{"formula": "TiSe(101̄0) on a Mg₂PN₃(100) substrate", "xc": "ML-r²SCAN+rVV10 with HSE06 band edges", "remark": "this method failed a lab check", "electron injection barrier [eV]": 4.20}
{"formula": "PtBe4Al", "sg": "F-43m", "xc": "ML-r2SCAN", "plasma frequency [eV]": 4.79}
{"formula": "Y₅BiSb₄", "sg": "R3̄m", "xc": "ML-r²SCAN+rVV10", "plasma frequency [eV]": 2.15}
{"formula": "Cu₂MnWTe₅", "sg": "P4̄2₁m", "case": "(110)-oriented surface", "xc": "ML-r²SCAN+rVV10", "specific surface energy [J/m2]": 0.43}
{"formula": "amorphous Al68Sr32 oxynitride with 10% N", "xc": "ML-r2SCAN", "remark": "a learned potential made the glass", "estimated E_g including tail states [eV]": 3.15}
{"formula": "Ir(001) on top of OsO₂(101)", "xc": "ML-r²SCAN+rVV10", "remark": "this method failed a lab check", "interfacial cleavage energy [J/m2]": 3.18}
{"formula": "a-Si₀.₆₂Ge₀.₂₁Zn₀.₁₂Ti₀.₀₅O₁.₈₈", "xc": "ML-r²SCAN with HSE06's shift", "remark": "a learned potential made the glass; this method failed a lab check", "estimated Tauc gap [eV]": 5.14}
{"formula": "Tl₂Cd₃Te₄", "sg": "P42₁2", "xc": "ML-r²SCAN+rVV10", "m_e* [m₀]": 0.36}